Task: estimate the ML-r2SCAN+rVV10 result for NpY<sub>3</sub>Rb<sub>4</sub>S<sub>8</sub> [No. 166].
Answer: CBM effective mass 0.53 m_0

Q: What does ML-r2SCAN+U+rVV10 give for CdCs<sub>2</sub>Cl<sub>5</sub> [No. 107]?
A: The CBM effective mass is 5.6 m_0.